crystal & theory & remark & Ec − EF at the interface [eV] \\
\hline
WS2 monolayer/ZrN(100) interface & ML-r²SCAN+rVV10 with HSE06 band edges & this method failed a lab check & 0.2 \\
MoSSe monolayer (Se side down)/ZrSiTe interface & ML-r²SCAN+rVV10 with HSE06 band edges & this method failed a lab check & 1.3 \\
PdS2 monolayer/Pt3Sn(111) interface & ML-r²SCAN+rVV10 with HSE06 band edges & this method failed a lab check & 0.7 \\
ZrSe3 monolayer/ZrSiS interface & ML-r²SCAN+rVV10 with HSE06 band edges & this method failed a lab check & 0.4 \\
monolayer BiOBr on Ir(100) & ML-r²SCAN+rVV10 with HSE06 band edges & this method failed a lab check & -0.3 \\
MoSSe monolayer (S side down)/In(101) interface & ML-r²SCAN+rVV10 with HSE06 band edges & this method failed a lab check & 0.2 \\
GeSe monolayer/AuIn2(111) interface & ML-r²SCAN+rVV10 with HSE06 band edges & this method failed a lab check & 0.8 \\
WSe2 monolayer/VSe2 interface & ML-r²SCAN+rVV10 with HSE06 band edges & this method failed a lab check & 1.6 \\
BiOBr monolayer/Au(110) interface & ML-r²SCAN+rVV10 with HSE06 band edges & this method failed a lab check & -0.3 \\
monolayer MoSSe (S side down) on Tl(10-10) & ML-r²SCAN+rVV10 with HSE06 band edges & this method failed a lab check & 0.2 \\
monolayer PtTe2 on Td-WTe2 & ML-r²SCAN+rVV10 with HSE06 band edges & this method failed a lab check & 0.8 \\
monolayer MoSSe (S side down) on Ni(100) & ML-r²SCAN+rVV10 with HSE06 band edges & this method failed a lab check & 0.7 \\
monolayer MoSSe (S side down) on TaN(100) & ML-r²SCAN+rVV10 with HSE06 band edges & this method failed a lab check & 0.4 \\
GaTe monolayer/IrO2(110) interface & ML-r²SCAN+rVV10 with HSE06 band edges & this method failed a lab check & 1.4 \\
GaSe monolayer/WSi2(110) interface & ML-r²SCAN+rVV10 with HSE06 band edges & this method failed a lab check & 0.7 \\
monolayer ZrSe2 on Fe(100) & ML-r²SCAN+rVV10 with HSE06 band edges & this method failed a lab check & 0.3 \\
monolayer WSe2 on TaSe2 & ML-r²SCAN+rVV10 with HSE06 band edges & this method failed a lab check & 1.8 \\
PdS2 monolayer/NiAl(110) interface & ML-r²SCAN+rVV10 with HSE06 band edges & this method failed a lab check & 0.8 \\
MoSSe monolayer (S side down)/Sb(0001) interface & ML-r²SCAN+rVV10 with HSE06 band edges & this method failed a lab check & 0.1 \\
WSSe monolayer (S side down)/Ti2CCl2 interface & ML-r²SCAN+rVV10 with HSE06 band edges & this method failed a lab check & 0.7 \\
WSi2N4 monolayer/IrO2(110) interface & ML-r²SCAN+rVV10 with HSE06 band edges & this method failed a lab check & 2.2 \\
GaS monolayer/Ag(100) interface & ML-r²SCAN+rVV10 with HSE06 band edges & this method failed a lab check & 0.5 \\
WSe2 monolayer/TiC(100) interface & ML-r²SCAN+rVV10 with HSE06 band edges & this method failed a lab check & 1.0 \\
arsenene monolayer/NiSi2(110) interface & ML-r²SCAN+rVV10 with HSE06 band edges & this method failed a lab check & 0.7 \\